ML-r2SCAN gives GaAlSiO4 (space group P63) (at T = 300 K) a phonon thermal conductivity of the isotopically pure crystal of 2.41 W/mK. ML-r2SCAN+rVV10 predicts that La2YLuTe6 (space group P21/c) (at T = 300 K) has a phonon thermal conductivity of the isotopically pure crystal of 1.01 W/mK. ML-r2SCAN gives barium zinc oxysulfide (space group C2/c) an average LTC at 300 K excluding isotope scattering, from r2SCAN Boltzmann transport calculations of 2.76 W/mK. ML-r2SCAN+rVV10 predicts that MgCdCo2Te2S3 (space group P-1) has an average LTC at 300 K excluding isotope scattering, from r2SCAN Boltzmann transport calculations of 3.22 W/mK. ML-r2SCAN predicts that cubic Sr2ZnMoO6 (at T = 300 K) has a phonon thermal conductivity of the isotopically pure crystal of 2.74 W/mK. ML-r2SCAN predicts that Ag2BeSiSe4 (space group I-4) (at 300 K) has a phonon thermal conductivity of the isotopically pure crystal of 0.77 W/mK. ML-r2SCAN+rVV10 predicts that CsY3In5AgSe11 (space group Pm) (at 300 K) has a phonon thermal conductivity of the isotopically pure crystal of 0.63 W/mK. ML-r2SCAN+rVV10 gives CuGa2AsSe2 (space group Cm) (at T = 300 K) a phonon thermal conductivity of the isotopically pure crystal of 10.2 W/mK. ML-r2SCAN predicts that Ba3O2Te (space group I4/mmm) has an average LTC at 300 K excluding isotope scattering, from r2SCAN Boltzmann transport calculations of 1.91 W/mK. ML-r2SCAN+U predicts that Cr4NbW2O14 (space group P42nm) (at T = 300 K) has a phonon thermal conductivity of the isotopically pure crystal of 15.9 W/mK. ML-r2SCAN predicts that OsTiO4 (space group I41md) (temperature: 300) has an average LTC at 300 K excluding isotope scattering, from r2SCAN Boltzmann transport calculations of 11.6 W/mK. ML-r2SCAN+D4 gives AlSnS2 (space group P-1) an average LTC at 300 K excluding isotope scattering, from r2SCAN Boltzmann transport calculations of 2.83 W/mK. ML-r2SCAN+U gives AgCCrTiO6 (space group Pc) (at 300 K) a phonon thermal conductivity of the isotopically pure crystal of 2.59 W/mK. ML-r2SCAN+rVV10 predicts that CsCd5As3S (space group Ibca) (temperature: 300) has an average LTC at 300 K excluding isotope scattering, from r2SCAN Boltzmann transport calculations of 0.62 W/mK. ML-r2SCAN+U predicts that Y10Sc2Si5Ni3O20 (space group Cm) (at T = 300 K) has a phonon thermal conductivity of the isotopically pure crystal of 4.0 W/mK. ML-r2SCAN+rVV10 predicts that Cd2TeS (space group R3m) has an average LTC at 300 K excluding isotope scattering, from r2SCAN Boltzmann transport calculations of 3.7 W/mK. ML-r2SCAN+rVV10 predicts that MnSi2N2Cl2 (space group R3m) has an average LTC at 300 K excluding isotope scattering, from r2SCAN Boltzmann transport calculations of 24.0 W/mK. ML-r2SCAN predicts that Mg3Sc4O9 (space group R3) (at 300 K) has a phonon thermal conductivity of the isotopically pure crystal of 8.9 W/mK. ML-r2SCAN predicts that beryllium orthovanadate (space group R-3m) (temperature: 300) has an average LTC at 300 K excluding isotope scattering, from r2SCAN Boltzmann transport calculations of 20.2 W/mK. ML-r2SCAN predicts that V2Cd2Cu3Sb2O15 (space group Fd-3m) (at T = 300 K) has a phonon thermal conductivity of the isotopically pure crystal of 2.74 W/mK. ML-r2SCAN predicts that SrCaCuO3 (space group C2/m) (at T = 300 K) has a phonon thermal conductivity of the isotopically pure crystal of 6.7 W/mK. ML-r2SCAN+rVV10 gives K2Hf2TiPb2O9 (space group Pmm2) (at T = 300 K) a phonon thermal conductivity of the isotopically pure crystal of 2.23 W/mK. ML-r2SCAN predicts that Dy3YGe5O16 (space group C2/c) (at T = 300 K) has a phonon thermal conductivity of the isotopically pure crystal of 3.4 W/mK. ML-r2SCAN+rVV10 gives Ho2Te3 (space group Fddd) (at 300 K) a phonon thermal conductivity of the isotopically pure crystal of 2.60 W/mK. ML-r2SCAN+rVV10 predicts that NaInP2 (space group P-421m) has an average LTC at 300 K excluding isotope scattering, from r2SCAN Boltzmann transport calculations of 2.30 W/mK. ML-r2SCAN gives EuBiV2O8 (space group I-4m2) an average LTC at 300 K excluding isotope scattering, from r2SCAN Boltzmann transport calculations of 2.31 W/mK. ML-r2SCAN predicts that B2GeO5 (space group C2/c) (at 300 K) has a phonon thermal conductivity of the isotopically pure crystal of 8.4 W/mK. ML-r2SCAN gives lithium beryllium silicate (space group I-42m) (at T = 300 K) a phonon thermal conductivity of the isotopically pure crystal of 35 W/mK. ML-r2SCAN predicts that scheelite-type holmium orthovanadate (at T = 300 K) has a phonon thermal conductivity of the isotopically pure crystal of 6.9 W/mK. ML-r2SCAN+rVV10 gives SbIrBr3Cl3 (space group Pmm2) (temperature: 300) an average LTC at 300 K excluding isotope scattering, from r2SCAN Boltzmann transport calculations of 0.72 W/mK. ML-r2SCAN gives Tl6UO12 (space group R-3) (temperature: 300) an average LTC at 300 K excluding isotope scattering, from r2SCAN Boltzmann transport calculations of 2.13 W/mK. ML-r2SCAN+rVV10 gives Zr4Be3N7Cl (space group C2/c) an average LTC at 300 K excluding isotope scattering, from r2SCAN Boltzmann transport calculations of 6.7 W/mK.